| formula | space group | theory | remark | minimum lattice thermal conductivity [W/(m K)] |
|---|---|---|---|---|
| Y$_{2}$Mn$_{5}$Fe$_{3}$Si$_{4}$Sn$_{4}$ | P312 | ML-DFT-r2SCAN | probably metallic, and in good metals electrons carry most of the heat | 0.88 |
| SrGe$_{3}$Co | I4mm | ML-DFT-r2SCAN | probably metallic, and in good metals electrons carry most of the heat | 0.791 |
| CuPd$_{4}$Rh$_{2}$SeS$_{4}$ | P$\bar{6}$m2 | ML-DFT-r2SCAN | probably metallic, and in good metals electrons carry most of the heat | 0.819 |
| Sr$_{4}$U$_{2}$Al$_{4}$Co$_{15}$ | P3m1 | ML-DFT-r2SCAN | probably metallic, and in good metals electrons carry most of the heat | 0.697 |
| Tm5Pb3Sn | P63/mcm | ML-DFT-r2SCAN | probably metallic, and in good metals electrons carry most of the heat | 0.445 |
| CaCo$_{2}$In$_{9}$ | Cmmm | ML-DFT-r2SCAN | probably metallic, and in good metals electrons carry most of the heat | 0.543 |
| MoPd$_{4}$Au$_{5}$ | P4/mmm | ML-DFT-r2SCAN | probably metallic, and in good metals electrons carry most of the heat | 0.624 |
| WMoO$_{3}$ | R$\bar{3}$ | ML-r2SCAN+U | - | 1.14 |
| Ba$_{2}$SbTe$_{4}$ | P2$_{1}$/m | ML-r2SCAN+rVV10 | probably metallic, and in good metals electrons carry most of the heat | 0.288 |
| Mg$_{3}$Ni$_{20}$P$_{6}$ | Fm$\bar{3}$m | ML-DFT-r2SCAN | probably metallic, and in good metals electrons carry most of the heat | 1.37 |
| Ta$_{7}$TiTe$_{4}$Se$_{4}$ | P2/m | ML-r2SCAN+rVV10 | probably metallic, and in good metals electrons carry most of the heat | 0.505 |
| Cu$_{6}$Sn$_{2}$Pt$_{3}$Se$_{5}$S$_{12}$ | C2/c | ML-DFT-r2SCAN | probably metallic, and in good metals electrons carry most of the heat | 0.665 |
| TaVBi$_{6}$Se$_{16}$ | Immm | ML-r2SCAN+rVV10 | - | 0.386 |
| Zr$_{4}$Si$_{6}$Te$_{9}$Se$_{5}$ | Pm | ML-r2SCAN+rVV10 | - | 0.440 |
| Au$_{5}$Zn$_{4}$ | Immm | ML-DFT-r2SCAN | probably metallic, and in good metals electrons carry most of the heat | 0.491 |
| CoNi | P4/mmm | ML-DFT-r2SCAN | probably metallic, and in good metals electrons carry most of the heat | 1.47 |